Learned estimates of DFT results for possibly hypothetical materials (not calculations).

Ni(111) on Al2SiO5(001) (andalusite structure)
functional: ML-r2SCAN+rVV10 with HSE06 band edges
electron barrier: 3.7 eV

Pd(001) deposited on ThO2(111)
functional: ML-r2SCAN+rVV10 with HSE06 band edges
electron barrier: 3.1 eV

Ba(110) deposited on Sr-terminated SrZrO3(010)
functional: ML-r2SCAN+rVV10 with HSE06 band edges
electron barrier: 0.6 eV

W(110) deposited on NaCl(110)
functional: ML-r2SCAN+rVV10 with HSE06 band edges
electron barrier: 2.1 eV

CuAu(101) deposited on LaPO4(001)
functional: ML-r2SCAN+rVV10 with HSE06 band edges
electron barrier: 3.6 eV

Cu(001) deposited on BaO(001)
functional: ML-r2SCAN+rVV10 with HSE06 band edges
electron barrier: 1.3 eV

La(111) deposited on Hf-terminated SrHfO3(101)
functional: ML-r2SCAN+rVV10 with HSE06 band edges
electron barrier: 1.2 eV

Ru(0001) deposited on SnO2(100)
functional: ML-r2SCAN+rVV10 with HSE06 band edges
electron barrier: 0.1 eV

Au(111) deposited on Ca-terminated CaSnO3(010)
functional: ML-r2SCAN+rVV10 with HSE06 band edges
electron barrier: 1.6 eV

Ni(111) on GaPO4(01−12) (berlinite structure)
functional: ML-r2SCAN+rVV10 with HSE06 band edges
electron barrier: 2.5 eV

Ir(111) on NaF(001) (rock salt structure)
functional: ML-r2SCAN+rVV10 with HSE06 band edges
electron barrier: 5.0 eV

AgMg(110) deposited on Al-terminated LiAlO2(101)
functional: ML-r2SCAN+rVV10 with HSE06 band edges
electron barrier: 2.5 eV

Ba(110) deposited on Na2O(111)
functional: ML-r2SCAN+rVV10 with HSE06 band edges
electron barrier: 0.7 eV

Cu3Au(111) deposited on BiOCl(001)
functional: ML-r2SCAN+rVV10 with HSE06 band edges
electron barrier: 0.0 eV

Ni(111) deposited on Ca-terminated CaZrO3(010)
functional: ML-r2SCAN+rVV10 with HSE06 band edges
electron barrier: 2.2 eV

Pb(111) deposited on Sr-terminated SrHfO3(010)
functional: ML-r2SCAN+rVV10 with HSE06 band edges
electron barrier: 2.8 eV

Ta(110) deposited on Ti-terminated PbTiO3(100)
functional: ML-r2SCAN+rVV10 with HSE06 band edges
electron barrier: 0.3 eV

W(110) deposited on polar orthorhombic hafnia-structured ZrO2(110)
functional: ML-r2SCAN+rVV10 with HSE06 band edges
electron barrier: 1.7 eV

Ir(001) deposited on BaF2(110)
functional: ML-r2SCAN+rVV10 with HSE06 band edges
electron barrier: 4.3 eV

Os(0001) deposited on BaWO4(101)
functional: ML-r2SCAN+rVV10 with HSE06 band edges
electron barrier: 2.5 eV

Ag(001) deposited on Li2SiO3(100)
functional: ML-r2SCAN+rVV10 with HSE06 band edges
electron barrier: 3.4 eV

Pb(001) deposited on SnO2(110)
functional: ML-r2SCAN+rVV10 with HSE06 band edges
electron barrier: -0.5 eV

Ti(0001) deposited on SnO2(100)
functional: ML-r2SCAN+rVV10 with HSE06 band edges
electron barrier: -0.3 eV

Ni(001) deposited on Sc2Si2O7(111)
functional: ML-r2SCAN+rVV10 with HSE06 band edges
electron barrier: 2.2 eV

Pd(001) deposited on CdF2(111)
functional: ML-r2SCAN+rVV10 with HSE06 band edges
electron barrier: 0.9 eV

Pb(111) deposited on LiYF4(112)
functional: ML-r2SCAN+rVV10 with HSE06 band edges
electron barrier: 3.7 eV

Sb(0001) on NaTaO3(001) (orthorhombic perovskite structure)
functional: ML-r2SCAN+rVV10 with HSE06 band edges
electron barrier: 0.6 eV

CoAl(110) on LaPO4(010) (monazite structure)
functional: ML-r2SCAN+rVV10 with HSE06 band edges
electron barrier: 3.5 eV

Al(111) deposited on LaAlO3(11−20)
functional: ML-r2SCAN+rVV10 with HSE06 band edges
electron barrier: 1.0 eV

Ni(111) on LaInO3(001) (orthorhombic perovskite structure)
functional: ML-r2SCAN+rVV10 with HSE06 band edges
electron barrier: 1.6 eV

V(110) on YOF(0001) (rhombohedral oxyfluoride structure)
functional: ML-r2SCAN+rVV10 with HSE06 band edges
electron barrier: 2.2 eV

Al(111) deposited on SrO-terminated SrTiO3(001)
functional: ML-r2SCAN+rVV10 with HSE06 band edges
electron barrier: 0.1 eV